# Values estimated by a neural network for known or invented materials (not first-principles results)

Calculations on Ba2GaSe4 (P21/c, #14) with ML-r2SCAN+rVV10 yield an electron effective mass of 1.07 electron masses.